Estimates for ideal, clean interfaces

formula, method, work of separation per unit area [J/m²]
Cu3Au(100)/Nb5Te4(110) stack, surrogate r2SCAN+rVV10, 1.65
TiSi2(010) [Cmcm]/ScS(100) stack, surrogate r2SCAN+rVV10, 2.82
SrMg(111)/PtAl(100) stack, surrogate r2SCAN+rVV10, 2.23
CaHI(001)/GaO2H(100) stack, surrogate r2SCAN+rVV10, 0.2
SnSe(010) [Cmcm]/CaIn2P2(10-10) stack, surrogate r2SCAN+rVV10, 0.52
P-3m1 TiS2(0001) on Fm-3m SrS(100), surrogate r2SCAN+rVV10, 0.44
I41md NbP(101) on P6/mmm TiB2(0001), surrogate r2SCAN+rVV10, 4.95
Ti(0001)/TiTc(111) stack, surrogate r2SCAN+rVV10, 5.33